These calculated values have been blurred a little, so none is exact

approximate HSE06 hybrid DFT gives the V_Hf–H_i center in monoclinic hafnium dioxide (remark: the host may rearrange around v_Hf–H_i(0)) a charge-state transition level (0/1-) referenced to the VBM of 2.13 eV.